Surrogate-model predictions

Ge(110)/Si(100) stack by ML-estimated r2SCAN+rVV10 => work of separation 2.4 J/m^2
Pm-3m PaIr3(111) on Pm-3m HfIr3(110) by ML-estimated r2SCAN+rVV10 => work of separation 4.7 J/m^2
TiN(100)/AgLaOS(102) stack by ML-estimated r2SCAN+rVV10 (remark: this method failed a lab check: work of separation) => work of separation 1.2 J/m^2
C2/m Ni3Sn4(001) on Pm-3m KMgF3(100) by ML-estimated r2SCAN+rVV10 (remark: this method failed a lab check: work of separation) => work of separation 0.4 J/m^2
ZnCO3(10-14)/Ca2Si(001) stack by ML-estimated r2SCAN+rVV10 => work of separation 1.5 J/m^2
Li2CeP2(0001)/KLaTe2(0001) stack by ML-estimated r2SCAN+rVV10 => work of separation 0.2 J/m^2
AgAlS2(101)/ZnSe(100) stack by ML-estimated r2SCAN+rVV10 => work of separation 0.8 J/m^2
VNi3(001)/PaAs(100) stack by ML-estimated r2SCAN+rVV10 => work of separation 3.6 J/m^2
KMgF3(100)/MgO2H2(0001) stack by ML-estimated r2SCAN+rVV10 => work of separation 0.4 J/m^2
KTbS2(0001)/Th2N2Te(101) stack by ML-estimated r2SCAN+rVV10 => work of separation 0.9 J/m^2
LaGa2(10-11)/YGa2(0001) stack by ML-estimated r2SCAN+rVV10 => work of separation 2 J/m^2
Ti4O5(101)/TiB2(0001) stack by ML-estimated r2SCAN+rVV10 => work of separation 5 J/m^2
WS2(0001)/SrCu2O2(100) stack by ML-estimated r2SCAN+rVV10 => work of separation 0.7 J/m^2
Sr(0001)/Dy(10-10) stack by ML-estimated r2SCAN+rVV10 => work of separation 1.2 J/m^2
P6/mmm Li3N(10-10) on P21/m HfSe3(001) by ML-estimated r2SCAN+rVV10 => work of separation 0.8 J/m^2
LuMg(100)/V6Si5(010) stack by ML-estimated r2SCAN+rVV10 => work of separation 3.5 J/m^2
Pt3Sn(111) on an Al2O3(100) (β-gallia structure) substrate by ML-estimated r2SCAN+rVV10 (remark: this method failed a lab check: a work of adhesion's change between two substrates) => work of separation 0.6 J/m^2
P63/mmc Os(10-11) on P63/mmc Ru(0001) by ML-estimated r2SCAN+rVV10 => work of separation 6.2 J/m^2
Ni(110)/FeSi(100) stack by ML-estimated r2SCAN+rVV10 (remark: this method failed a lab check: work of separation) => work of separation 3.9 J/m^2
In(101)/MgAg(100) stack by ML-estimated r2SCAN+rVV10 => work of separation 1.5 J/m^2
Ca(001) on a Ti-terminated Ti2AlC(0001) (211 MAX type) substrate by ML-estimated r2SCAN+rVV10 (remark: this method has passed no lab check, and failed one on pairs that react) => work of separation 2.1 J/m^2
CaHCl(001)/Cs2TeCl6(100) stack by ML-estimated r2SCAN+rVV10 => work of separation 0.2 J/m^2
Fm-3m Cu(111) on P42/mnm RuO2(100) by ML-estimated r2SCAN+rVV10 => work of separation 2 J/m^2
Os(0001) on a Sr-terminated SrZrO3(101) (orthorhombic perovskite type) substrate by ML-estimated r2SCAN+rVV10 (remark: this method failed a lab check: a work of adhesion's change between two substrates) => work of separation 0.9 J/m^2